Surrogate-model predictions

{"formula": "Zr9S2(101) on a Li(110) substrate", "xc": "surrogate r2SCAN+rVV10", "ideal work of separation (W_sep) [J m-2]": 1.8}
{"formula": "BaSe(100) on a Sr2Sn(100) substrate", "xc": "surrogate r2SCAN+rVV10", "ideal work of separation (W_sep) [J m-2]": 0.6}
{"formula": "LuIr2(110) on a V(100) substrate", "xc": "surrogate r2SCAN+rVV10", "ideal work of separation (W_sep) [J m-2]": 5.4}
{"formula": "P63/mmc NbSe2(0001) on Pa-3 PdSb2(111)", "xc": "surrogate r2SCAN+rVV10", "ideal work of separation (W_sep) [J m-2]": 1.2}
{"formula": "Pm-3m SrMg(111) on Pnma SrY2O4(100)", "xc": "surrogate r2SCAN+rVV10", "remark": "this method failed a lab check: work of separation", "ideal work of separation (W_sep) [J m-2]": 1.2}
{"formula": "RuAl(110) on a LaInO3(001) substrate", "xc": "surrogate r2SCAN+rVV10", "remark": "this method failed a lab check: work of separation", "ideal work of separation (W_sep) [J m-2]": 2.2}
{"formula": "Zn(0001) bonded to MoN(10−11)", "xc": "surrogate r2SCAN+rVV10", "remark": "this method has passed no lab check, and failed one on pairs that react", "separation work [J m-2]": 2.2}
{"formula": "Au(110) on a GaAs(111)B substrate", "xc": "surrogate r2SCAN+rVV10", "remark": "this method failed a lab check: work of separation", "ideal work of separation (W_sep) [J m-2]": 1.9}
{"formula": "Cr3Si(100) on a Ta3B2(110) substrate", "xc": "surrogate r2SCAN+rVV10", "ideal work of separation (W_sep) [J m-2]": 5.2}
{"formula": "Ag2BaSnS4(001) on a ZnTe(110) substrate", "xc": "surrogate r2SCAN+rVV10", "ideal work of separation (W_sep) [J m-2]": 0.3}
{"formula": "Fd-3m Ti2C(110) on I-42m Cu2ZnGeSe4(101)", "xc": "surrogate r2SCAN+rVV10", "remark": "this method failed a lab check: work of separation", "ideal work of separation (W_sep) [J m-2]": 3.6}
{"formula": "PtSn2(110) on a Ba3V2O8(01-12) substrate", "xc": "surrogate r2SCAN+rVV10", "remark": "this method failed a lab check: work of separation", "ideal work of separation (W_sep) [J m-2]": 0.5}
{"formula": "PrHg(110) on a NbSi2(10-10) substrate", "xc": "surrogate r2SCAN+rVV10", "ideal work of separation (W_sep) [J m-2]": 2.5}
{"formula": "LaMg(110) on a ZnAs(010) substrate", "xc": "surrogate r2SCAN+rVV10", "remark": "this method failed a lab check: work of separation", "ideal work of separation (W_sep) [J m-2]": 2}
{"formula": "P-6m2 MoP(10-11) on I41/amd Mo2N(001)", "xc": "surrogate r2SCAN+rVV10", "ideal work of separation (W_sep) [J m-2]": 3.6}
{"formula": "P-3m1 Mg3Sb2(0001) on P63mc BeO(10-10)", "xc": "surrogate r2SCAN+rVV10", "ideal work of separation (W_sep) [J m-2]": 1}
{"formula": "Im-3m Fe(110) on C2/c Cu6Sn5(001)", "xc": "surrogate r2SCAN+rVV10", "ideal work of separation (W_sep) [J m-2]": 2.8}
{"formula": "Pd2Si(10-10) on a Ti5Si4(101) substrate", "xc": "surrogate r2SCAN+rVV10", "ideal work of separation (W_sep) [J m-2]": 3.7}
{"formula": "SrPd5(10-10) on a ScB2(0001) substrate", "xc": "surrogate r2SCAN+rVV10", "ideal work of separation (W_sep) [J m-2]": 4.6}
{"formula": "NbP(101) on a trigonal La2O3(0001) substrate", "xc": "surrogate r2SCAN+rVV10", "remark": "this method failed a lab check: work of separation", "ideal work of separation (W_sep) [J m-2]": 1.5}
{"formula": "La(001) on B-ended NbB2(0001) (aluminium diboride structure)", "xc": "surrogate r2SCAN+rVV10", "remark": "this method has passed no lab check, and failed one on pairs that react", "separation work [J m-2]": 4}
{"formula": "ZrGe(001) on a ZrTe3(001) substrate", "xc": "surrogate r2SCAN+rVV10", "ideal work of separation (W_sep) [J m-2]": 1}
{"formula": "BaSiF6(11-20) on a CaO(100) substrate", "xc": "surrogate r2SCAN+rVV10", "ideal work of separation (W_sep) [J m-2]": 0.5}
{"formula": "Im-3m Fe(110) on P4/mmm K2PdCl4(111)", "xc": "surrogate r2SCAN+rVV10", "remark": "this method failed a lab check: work of separation", "ideal work of separation (W_sep) [J m-2]": 1.2}
{"formula": "Nb2Se(001) on a TaTe4(100) substrate", "xc": "surrogate r2SCAN+rVV10", "ideal work of separation (W_sep) [J m-2]": 0.7}
{"formula": "Hf5Te4(110) on a HoTe(100) substrate", "xc": "surrogate r2SCAN+rVV10", "ideal work of separation (W_sep) [J m-2]": 0.8}
{"formula": "IrGe4(0001) on a PtSe2(0001) substrate", "xc": "surrogate r2SCAN+rVV10", "ideal work of separation (W_sep) [J m-2]": 1}
{"formula": "P42/nmc HfO2(100) on Cc Cu2SiS3(010)", "xc": "surrogate r2SCAN+rVV10", "ideal work of separation (W_sep) [J m-2]": 1.9}
{"formula": "NbGa3(001) on a HfW2(100) substrate", "xc": "surrogate r2SCAN+rVV10", "ideal work of separation (W_sep) [J m-2]": 4.5}
{"formula": "CrSBr(001) on a Ba2ZnN2(101) substrate", "xc": "surrogate r2SCAN+rVV10", "ideal work of separation (W_sep) [J m-2]": 0.4}
{"formula": "W2C(101) on a CaO2H2(0001) substrate", "xc": "surrogate r2SCAN+rVV10", "remark": "this method failed a lab check: work of separation", "ideal work of separation (W_sep) [J m-2]": 0.9}
{"formula": "Pnma SrRuO3(100) on Pnma GdScO3(001)", "xc": "surrogate r2SCAN+rVV10", "remark": "this method failed a lab check: work of separation", "ideal work of separation (W_sep) [J m-2]": 3.7}